Surrogate-model predictions

Ru2Si(010)/FePt(100) interface
functional: surrogate r2SCAN+rVV10
W_sep: 4.46 J/m²

Pnma CuSbS2(001) on Pm-3m BaZrO3(100)
functional: surrogate r2SCAN+rVV10
W_sep: 0.7 J/m²

Pd(111) on Nb-ended Nb2AlC(0001) (211 MAX structure)
functional: surrogate r2SCAN+rVV10
remark: this method has passed no lab check, and failed one on pairs that react
W_sep: 5.46 J/m²

TiRu(111)/BaGeO3(001) interface
functional: surrogate r2SCAN+rVV10
remark: this method failed a lab check: work of separation
W_sep: 1.33 J/m²

I4/mmm WSi2(110) on F-43m ZnS(100)
functional: surrogate r2SCAN+rVV10
remark: this method failed a lab check: work of separation
W_sep: 1.28 J/m²

CrB(010)/ZnAl2Se4(001) interface
functional: surrogate r2SCAN+rVV10
remark: this method failed a lab check: work of separation
W_sep: 1.95 J/m²

SnO2(110)/Mg2Ge(110) interface
functional: surrogate r2SCAN+rVV10
W_sep: 1.68 J/m²

TiN(100)/V3Ge(100) interface
functional: surrogate r2SCAN+rVV10
W_sep: 2.77 J/m²

Pd2Si(10-10)/DyH2(111) interface
functional: surrogate r2SCAN+rVV10
W_sep: 2.85 J/m²

Ca(001) on Ta-terminated aluminium diboride-structured TaB2(0001)
functional: surrogate r2SCAN+rVV10
remark: this method has passed no lab check, and failed one on pairs that react
W_sep: 2.06 J/m²

Mo(110)/Ag3Sn(021) interface
functional: surrogate r2SCAN+rVV10
W_sep: 3.01 J/m²

Cmcm YGe(111) on P63/mmc MoTe2(0001)
functional: surrogate r2SCAN+rVV10
remark: this method failed a lab check: work of separation
W_sep: 0.56 J/m²

CdBr2(0001) [4H polytype]/AlInAs2(100) [zincblende (110)] interface
functional: surrogate r2SCAN+rVV10
W_sep: 0.18 J/m²

ZnGa2O4(100)/GaSb(100) interface
functional: surrogate r2SCAN+rVV10
W_sep: 1.5 J/m²

NbSe2(0001)/Zr5Te6(10-10) interface
functional: surrogate r2SCAN+rVV10
W_sep: 0.49 J/m²

LiI(100)/PbSe(100) interface
functional: surrogate r2SCAN+rVV10
W_sep: 0.5 J/m²

Ti5Si3(10-10)/KNdS2(10-14) interface
functional: surrogate r2SCAN+rVV10
remark: this method failed a lab check: work of separation
W_sep: 1.61 J/m²

Pm-3m KTaO3(100) on P63/mmc MgMoN2(10-12)
functional: surrogate r2SCAN+rVV10
W_sep: 0.79 J/m²

PaIr3(111)/hexagonal NbN(10-10) interface
functional: surrogate r2SCAN+rVV10
W_sep: 2.85 J/m²

Ti5Si4(001)/TiAlN2(001) [rock salt (100)] interface
functional: surrogate r2SCAN+rVV10
W_sep: 2.92 J/m²

hexagonal NbN(10-10)/Sr2Sn(100) interface
functional: surrogate r2SCAN+rVV10
remark: this method failed a lab check: work of separation
W_sep: 1.26 J/m²

FeAs2(001)/Rb2PtCl6(111) interface
functional: surrogate r2SCAN+rVV10
W_sep: 0.72 J/m²

R-3m MgCN2(01-12) on I41/a SrAu2O4(100)
functional: surrogate r2SCAN+rVV10
W_sep: 1.03 J/m²

P63/mmc Cr2AlC(0001) on Pa-3 PdAs2(111)
functional: surrogate r2SCAN+rVV10
W_sep: 3.63 J/m²

Cs(110)/Cu6Sn5(001) interface
functional: surrogate r2SCAN+rVV10
W_sep: 1.05 J/m²

Au(111)/Y2BiO2(001) interface
functional: surrogate r2SCAN+rVV10
W_sep: 3.05 J/m²

Y2BiO2(101)/NaN3(01-12) interface
functional: surrogate r2SCAN+rVV10
remark: this method failed a lab check: work of separation
W_sep: 0.61 J/m²

Fm-3m Pt(111) on Fm-3m ScS(100)
functional: surrogate r2SCAN+rVV10
W_sep: 3.21 J/m²

YCuO2(11-22)/LiRhO2(10-14) interface
functional: surrogate r2SCAN+rVV10
W_sep: 1.62 J/m²

HoRh(110)/Nb5Se4(100) interface
functional: surrogate r2SCAN+rVV10
W_sep: 1.54 J/m²

PdGe(101)/VH2(111) interface
functional: surrogate r2SCAN+rVV10
W_sep: 1.72 J/m²

Pt2Si(101)/CaS(100) interface
functional: surrogate r2SCAN+rVV10
remark: this method failed a lab check: work of separation
W_sep: 1.03 J/m²